Within ML-r²SCAN with HSE06 band edges, C$_\text{O}$ in barylite-1O (BaBe$_{2}$Si$_{2}$O$_{7}$) (growth conditions giving the lowest defect formation energy) (remark: further charges may be stable) is found to have a formation energy with Fermi level in mid gap of 3.84 eV. Ga7 Ru16 Sc6 Si1 (space group P3m1) was studied in ML-r2SCAN, where its bulk modulus equals 196 GPa. the Ta–InP(100) interface was studied in ML-r2SCAN, where its interface energy equals -0.46 J/m². Within ML-r2SCAN, PtW on amorphous ZrO2 (remark: a learned potential made the glass) is found to have a unrelaxed work of separation of 2.49 J/m². Hf2 Pd3 Zn2 (space group R-3m) was studied in ML-r2SCAN, where its estimated band gap equals 0.00 eV. O on Sb's site in TaRuSb (space group F-43m) was studied in ML-HSE06 (remark: further charges may be stable), where its transition level above valence band (0/-1) equals 0.58 eV. Within ML-r²SCAN+rVV10 with HSE06 band edges, a Sr(111)/B$_{2}$O$_{3}$(01−11) stack is found to have an electron barrier of 1.80 eV. Within ML-PBEsol, Hf1 Pt4 Zr3 (space group C2/m) is found to have a phonon-limited resistivity at 300 K of 40.0 μΩ cm. Within ML-r²SCAN and r²SCAN+rVV10, Br4 K2 Pd1 (space group P4/mmm) is found to have a static permittivity of 4.90. Within ML-PBEsol, Au1 Ga2 Ti1 (space group Fm-3m) is found to have an estimated band gap of 0.00 eV. Within ML-r2SCAN, Al1 Ba2 Si1 (space group Amm2) is found to have a bulk modulus of 28.3 GPa. an Ir2 Nb1 Ti3(001) slab (space group P4mm) was studied in ML-r2SCAN, where its work function equals 3.84 eV.